- Mo2C (010) deposited on BeS (110): ML-r2SCAN+rVV10 (remark: this method failed a lab check) work per unit area to separate the interface into two free surfaces 1.91 J/m²
- amorphous Si–Al–B–O (18.8 at.% Si, 15.9 at.% Al, 1.4 at.% B and 63.8 at.% O): ML-r2SCAN+rVV10 (remark: a learned potential made the glass) formation energy relative to the pure elements -3.01 eV atom⁻¹
- Ni (001) in contact with YOF (0001): ML-r2SCAN+rVV10 with HSE06 band edges electron injection barrier 2.98 eV
- C5H11NO (Fdd2): ML-r2SCAN+rVV10 electron band mass 2.39 m₀
- KLiHgSe2 (#119): ML-r2SCAN formation energy per atom -1.01 eV atom⁻¹
- BaAl2(P2O7)2 (#2), substitutional Mg impurity at the Al site (Mg(Al)): ML-HSE06 (remark: further charges may be stable) (−/0) acceptor level above the valence band 0.75 eV
- CaV3Ni4O12(310) slab (#204): ML-r2SCAN E_surf 1.18 J/m²
- Rb2CdZnP2 (#187): ML-HSE06 predicted bandgap 1.00 eV
- zirconium oxide (ZrO2) (#14), substitutional N impurity at the O site (N(O)): ML-HSE06 (remark: further charges may be stable) (0/+) donor level above the valence band 1.79 eV
- Ta2V3Ni (#194): ML-r2SCAN plasma frequency 3.04 eV
- crystalline Hf on amorphous HfSiO4: ML-r2SCAN (remark: a learned potential made the glass; this method failed a lab check) metal gate effective work function 3.88 eV
- Ag2BaSnSe4 (001)/SrO (100) heterojunction: ML-r2SCAN+rVV10 with HSE06 band edges valence band offset E_v(Ag2BaSnSe4) − E_v(SrO) 1.14 eV
- PtSn on ZnO(10-10): ML-r2SCAN with HSE06 band edges (remark: this method failed a lab check) electron injection barrier 0.07 eV
- P4/nmm LaOF(100) on F-43m ZnTe(110): ML-r2SCAN+rVV10 with HSE06 band edges valence band offset E_v(LaOF) − E_v(ZnTe) -2.80 eV
- Ta (110) in contact with Hf-ended SrHfO3 (010): ML-r2SCAN+rVV10 (remark: this method failed a lab check) reversible work per unit area to separate the interface into two free surfaces 1.93 J/m²
- amorphous Si63Zr26Ge6Al5 oxide: ML-r2SCAN (remark: a learned potential made the glass) static relative permittivity ε_r 6.69
- Ca6In2ON (#225): ML-r2SCAN K_0 52 GPa
- Li6TlNbO6 (R-3m), at 300 K: ML-r2SCAN+U lattice thermal conductivity without isotope scattering 3.4 W m-1 K-1
- YZnBiGe(01-12) slab (#164): ML-r2SCAN work function φ 4.07 eV
- BaLaPd2(001) slab (#38): ML-r2SCAN work function φ 2.06 eV
- Sr2BiGaSe5 (#36): ML-r2SCAN+rVV10 formation energy per atom -1.40 eV atom⁻¹
- Co4Pt3Sb (#166): ML-r2SCAN predicted bandgap 0.00 eV
- YbHg (110)/Ca2PI (0001): ML-r2SCAN+rVV10 with HSE06 band edges (remark: this method failed a lab check) electron injection barrier 0.55 eV
- Na6ZnS4(20-23) slab (#186), from the bulk band edges: ML-HSE06 E_vac − E_VBM 4.43 eV
- amorphous Si–Al–Ta–O (15.2 at.% Si, 13.5 at.% Al, 5.9 at.% Ta and 65.4 at.% O): an ML model of a learned potential ρ_mass 3.33 g cm⁻³
- MnB2O4 (I-4): ML-r2SCAN and HSE06 electronic dielectric constant 3.14
- Tb3ScS6 (#8): ML-r2SCAN static ε_r 17.7
- iridium (Ir) (#225), dilute solid solution of copper: ML-r2SCAN solution energy referenced to the solute's elemental chemical potential 0.48 eV
- Be6CrCo2Cu3O12 (#2): ML-HSE06 electronic dielectric constant 4.24
- LaAlxSc1−xO3 (x = 0.5)/KTaO3 heterojunction grown on BaZrO3(001): an ML model of a dielectric-dependent hybrid + SOC (remark: this method failed a lab check) conduction band offset E_c(KTaO3) − E_c(LaAl0.5Sc0.5O3) -2.35 eV
- calcium titanium oxide (CaTiO3) (#58): ML-r2SCAN static ε_r 140
- Bi4In4O10NF (Pm): ML-r2SCAN modulus of rigidity 34.4 GPa